Estimates from a network trained on simulations for known or invented materials (not simulated directly):

When LaIn$_{2}$N$_{2}$ (P$\bar{6}$m2) is calculated with ML-r2SCAN meta-GGA, the energy of formation is -0.57 eV/atom.

When the Ti$_{3}$CaZr$_{4}$ (100) surface (I4/mcm) is calculated with ML-r2SCAN meta-GGA, the surface energy is 1.33 J/m2.

We ran ML-HSE06 hybrid DFT on ZnSrSi$_{2}$As$_{4}$ (I$\bar{4}$) and found that its estimated band gap is 0.87 eV.

We ran ML-r2SCAN meta-GGA on K$_{3}$GeO$_{3}$NH$_{2}$ (P$\bar{1}$) and found that its shear modulus is 16.5 GPa.

When PdLa$_{8}$Ge$_{2}$ (C2/m) is calculated with ML-r2SCAN meta-GGA, the shear modulus is 15.4 GPa.

We ran ML-r2SCAN with hybrid band edges on the interface between amorphous Sc$_{0.8}$Y$_{0.2}$O$_{1.5}$ and In$_{2}$AsP (remark: a learned potential made the glass; this method failed a lab check) and found that its electron barrier is 2.95 eV.

When the MoBe$_{3}$S$_{3}$ (001) surface (Pnma) (from the bulk band edges) is calculated with ML-r2SCAN meta-GGA, the ionization energy is 4.86 eV.

We ran ML-r2SCAN meta-GGA on a-W$_{37}$Ge$_{32}$Te$_{31}$ (remark: a learned potential made the glass) and found that its static dielectric constant is 20.2.

We ran ML-r2SCAN meta-GGA on a-Si$_{0.53}$Ta$_{0.27}$Ti$_{0.11}$Y$_{0.09}$O$_{1.249}$N$_{0.561}$ (remark: a learned potential made the glass) and found that its formation energy is -2.36 eV/atom.

When the Al$_{3}$Ru$_{4}$Mo (211) surface (Im$\bar{3}$m) is calculated with ML-r2SCAN meta-GGA, the work function is 4.46 eV.

When LiTa4Os5 (C2/m) is calculated with ML-r2SCAN meta-GGA, the shear modulus is 138 GPa.

We ran ML-r2SCAN+U on weberite-type AlNiAg$_{2}$F$_{7}$ and found that its mean electron mass is 0.55 m_e.

When GaIn$_{3}$O$_{6}$ (Cmc2$_{1}$) is calculated with ML-r2SCAN meta-GGA, the electronic permittivity is 4.48.

When $\mathrm{V_{Al}}$ in Al$_{2}$MgNaSbTe$_{3}$ (Cm) is calculated with ML-HSE06 hybrid DFT (remark: further charges may be stable), the transition level above valence band (0/-1) is 0.65 eV.

When Sn$_{92}$Ge$_{8}$ metallic glass is calculated with ML-r2SCAN meta-GGA (remark: a learned potential made the glass), the static dielectric constant is 25.8.

We ran ML-r2SCAN+U on FeNi$_{2}$PO$_{6}$ (R3) (remark: without LO-TO splitting) and found that its top optical phonon is 841 cm-1.

When GaLa$_{2}$N$_{3}$ (C2/c) is calculated with ML-r2SCAN+rVV10, the energy of formation is -1.33 eV/atom.

We ran ML-HSE06 hybrid DFT on $\mathrm{C_{O}}$ in Ga$_{2}$O$_{3}$ (Pbcn) (remark: further charges may be stable) and found that its transition level above valence band (0/-1) is 3.10 eV.

When Mn$_{2}$Cd$_{3}$Te$_{5}$ (I$\bar{4}$m2) is calculated with ML-HSE06 hybrid DFT, the electronic permittivity is 6.64.

We ran ML-r2SCAN meta-GGA on the Sn$_{2}$GaLiSe$_{6}$ (20$\bar{1}$) surface (Cc) and found that its surface energy is 0.27 J/m2.

We ran ML-r2SCAN+rVV10 with HSE06 band edges on Al3Sc(111) on PbF2(111) (fluorite structure) and found that its electron barrier is 1.86 eV.

When CaGeBF$_{4}$Cl$_{3}$ (R$\bar{3}$) is calculated with ML-r2SCAN+rVV10, the energy of formation is -2.53 eV/atom.

When Y2Mn2O7 (Fd-3m) is calculated with ML-r2SCAN meta-GGA, the bulk modulus is 211 GPa.

When Ir(001) deposited on Si$_{2}$N$_{2}$O(110) is calculated with ML-r2SCAN+rVV10 with HSE06 band edges, the electron barrier is 4.44 eV.

When SnAg$_{22}$Cd$_{14}$CaBa$_{7}$ (Cmmm) is calculated with ML-r2SCAN meta-GGA, the bulk modulus is 51.7 GPa.

We ran ML-r2SCAN+rVV10 on TiY$_{2}$S$_{5}$ (Pnma) and found that its mean lattice thermal conductivity with one isotope of each element at 300 K by the Boltzmann equation in r2SCAN is 3.6 W/(m K).

We ran an ML model of a dielectric-dependent hybrid with spin–orbit coupling on the KNb$_{0.25}$Ta$_{0.75}$O$_{3}$/Pb$_{0.5}$Ba$_{0.5}$SnO$_{3}$ heterojunction, (001) orientation, at the in-plane lattice constant of LSAT (remark: this method failed a lab check) and found that its electron barrier from the first layer into the second is 0.08 eV.

When the Nb$_{2}$CS$_{2}$/ML WS$_{2}$ contact is calculated with ML-r2SCAN+rVV10 with HSE06 band edges (remark: this method failed a lab check), the electron barrier is 1.76 eV.

When the Be$_{2}$Si$_{3}$O$_{8}$ (110) surface (Pmn2$_{1}$) is calculated with ML-r2SCAN meta-GGA, the surface energy is 0.96 J/m2.

We ran ML-HSE06 with spin–orbit coupling on the Al$_{0.3125}$In$_{0.6875}$P/Ga$_{0.6875}$In$_{0.3125}$As heterojunction, (110) orientation, at the in-plane lattice constant of Ge (remark: this method failed a lab check) and found that its hole barrier from the first layer into the second is -0.68 eV.

When CsNH$_{2}$SO$_{3}$ (P2$_{1}$/c) is calculated with ML-HSE06 hybrid DFT, the estimated band gap is 7.10 eV.

When a cubic Rb$_{2}$TeCl$_{6}$(110)/perovskite GdScO$_{3}$(100) junction, coincidence cell 2 is calculated with ML-r2SCAN+rVV10 with HSE06 band edges (remark: 4f levels left out), the valence offset (film less substrate) is -0.31 eV.